Machine-learned estimates follow: all values approximate what the named method would give, and none is a calculation or measurement. Some random noise has been added.

ML-estimated r2SCAN segregation energy per dopant atom for Bi substituting for Si at the interface of amorphous Sn0.6Zn0.4O1.6 on Si(001) (remark: an idealized interface; a learned potential made the glass): -1.7 eV.
Within the ML-estimated r2SCAN approximation, the dopant segregation energy for the Ta_i defect located at the Ge(110)/Ir2Si (Co2Si type) boundary (remark: an idealized interface) takes the value about -3.7 eV.
Density functional theory with ML-estimated r2SCAN puts the segregation energy per dopant atom for As on a host lattice site at the boundary between Ge(111) and a film of Ir2Si (remark: an idealized interface) at -1.2 eV.
[ML-estimated r2SCAN] The energy of segregation (dopant at the optimal interface site minus dopant in the semiconductor) for Zn on Si(111) with substitutional S at the interface (remark: an idealized interface) is -2.2 eV.
Applied to Ga at a site normally held by Si at the interface of amorphous Zr0.9Y0.1O1.95 on Si(001) (remark: an idealized interface; a learned potential made the glass), ML-estimated r2SCAN gives the dopant segregation energy (best interface site relative to the semiconductor interior, negative if the interface is preferred) as 0.3 eV.
When C substituting for Si placed at the PdGe (MnP type)-on-Si(001) interface (remark: an idealized interface) is treated with ML-estimated r2SCAN, the bulk-to-interface transfer energy (dopant energy at the best interface site minus that in the semiconductor) is about -0.4 eV.
The predicted interface segregation energy (lowest-energy interface site minus semiconductor bulk site) for an interstitial Nb atom sitting between the Mo3Ge film and the Si(111) surface (remark: an idealized interface), using ML-estimated r2SCAN, is -3.1 eV.
Property: segregation energy (best interface site versus semiconductor bulk, negative values favour pile-up); system: a substitutional Se atom at the Y3Ge5/Si(111) interface (remark: an idealized interface); ML-estimated r2SCAN value: -1.4 eV.
For the best-site segregation energy for S on the Si sublattice at the interface between amorphous Mg0.8Al0.2O1.1 and Si(001) (remark: an idealized interface; a learned potential made the glass), the ML-estimated r2SCAN value is -1.1 eV.
We report the ML-estimated r2SCAN interfacial dopant segregation energy for CuZn on Si(111) with the Ge_Si substitutional defect at the interface (remark: an idealized interface) as about -0.11 eV.
This section concerns interstitial Al at the Ge(110) face beneath a layer of TaAl3 (remark: an idealized interface), whose segregation energy (dopant energy at the best interface site minus that inside the semiconductor) in ML-estimated r2SCAN is about -1.81 eV.
